Estimates from a network trained on simulations (not simulated directly).

When TaBa3LiO6 (R-3c) is calculated with ML-DFT-r2SCAN, the B_0 is 87 GPa.
We ran ML-r2SCAN+rVV10 on Ir2CuCrSr3 (C2/m) and found that its ħω_p is 2.17 eV.